Values estimated by a neural network for materials that may not exist (not calculations):

With ML-r²SCAN+rVV10, we obtain for a-Al₃₇.₇Zn₂.₈O₅₉.₄ (remark: a learned potential made the glass) a mass density ρm of 3.3 g/cm³.
Calculations on Sn₇Ag₁₆CdBe₇ZrS₃₂(0 3 2) [P-1, No. 2] with ML-r²SCAN+rVV10 yield an IP of 5.9 eV.
Calculations on P63/mmc Ru(10-11) on P2/c InNbO4(010) with ML-r²SCAN+rVV10 with HSE06 band edges (remark: this method failed a lab check) yield a Schottky barrier to the conduction band of 1.2 eV.
With ML-DD-r²SCANH with spin-orbit coupling, we obtain for Ca6AlN5 [P63/mcm] an estimated band gap of 2.1 eV.
Calculations on the Y (0001)/MoSSe monolayer (S side down) junction with ML-r²SCAN+rVV10 with HSE06 band edges (remark: this method failed a lab check) yield a Schottky barrier to the conduction band of 0.6 eV.
With ML-HSE06, we obtain for MgBeS₂(0 1 0) [Pna2₁, No. 33] (from the bulk band edges) an IP of 7.1 eV.
Calculations on the lanthanum–molybdenum anti-site defect pair in MoLaN₃ [R-3c, No. 167] (charge: 0) with ML-r2SCAN yield a formation energy of a pair of neighbouring anti-site defects of 5.7 eV.
With ML-r²SCAN+rVV10 with HSE06 band edges, we obtain for a La_{Zn} center in Zn₂BaSe₃ [Cc, No. 9] (remark: further charges may be stable) a (0/−1) charge transition level above the VBM of 2.4 eV.
With ML-r²SCAN+rVV10, we obtain for SrSnSb2 [P21/m] a formation enthalpy of -0.6 eV/atom.
Calculations on the Rh (111)/PdSe₂ monolayer junction with ML-r²SCAN+rVV10 with HSE06 band edges (remark: this method failed a lab check) yield a Schottky barrier to the conduction band of 1.0 eV.
Calculations on Zr₃OS₅ [Cm, No. 8] with ML-HSE06 yield an estimated band gap of 1.9 eV.
With ML-HSE06 + spin-orbit coupling, we obtain for the AlAsP (81.25% P)/InGaAs (37.5% In) interface on GaP(001) (remark: this method failed a lab check) a valence band step from In₀.₃₇₅Ga₀.₆₂₅As to AlAs₀.₁₈₇₅P₀.₈₁₂₅ of -1.3 eV.
Calculations on a film of cubic BaS (100) on orthorhombic TaVO₅ (010) with ML-r²SCAN+rVV10 with HSE06 band edges yield a valence band step from TaVO₅ to BaS of 2.7 eV.
Calculations on a-La₁₉.₄Al₁₄.₅Na₁₀.₁O₅₅.₉ with ML-r²SCAN+rVV10 (remark: a learned potential made the glass) yield a Young's modulus of 77 GPa.
Calculations on the AuPt/amorphous ZrO₂ interface with ML-r2SCAN (remark: a learned potential made the glass) yield a work of adhesion Wad for rigid separation of 1.0 J/m^2.
With ML-r2SCAN, we obtain for PaBa₃F₁₀ [Cmcm, No. 63] a bulk modulus B0 of 66 GPa.
With ML-r²SCAN with HSE06's shift, we obtain for amorphous Ga35Si29Ba22In14 oxide (remark: a learned potential made the glass; this method failed a lab check) an estimated optical band gap Eg from the Tauc plot of 4.1 eV.
With ML-r²SCAN+rVV10, we obtain for TaO₅As(1 0 0) [Pnma, No. 62] a surface formation energy of 0.9 J/m^2.
Calculations on Fm-3m Co2FeAl(110) on Fm-3m ScN(100) with ML-r²SCAN+rVV10 with HSE06 band edges (remark: this method failed a lab check) yield a Schottky barrier to the conduction band of 0.0 eV.
With ML-r2SCAN, we obtain for a dilute solid solution of iridium in titanium [P6/mmm, No. 191] a dissolution energy from the elemental solute of -1.5 eV.
Calculations on a H_{N} center in Sc₂YN₃ [P-3m1, No. 164] with ML-HSE06 (remark: further charges may be stable) yield a (+1/0) charge transition level above the VBM of 0.8 eV.
Calculations on a-Te₂₂.₂Bi₁₁.₆Ti₁.₄O₆₄.₇ with ML-r²SCAN+rVV10 (remark: a learned potential made the glass) yield a ΔEf of -1.3 eV/atom.
With ML-r2SCAN, we obtain for Li₃NaS₂ [P-3m1, No. 164] a r2SCAN electronic dielectric constant of 3.6.
With ML-r²SCAN with HSE06 band edges, we obtain for HfSi on AlN (10-10) (remark: this method failed a lab check) a Schottky barrier to the conduction band of 2.5 eV.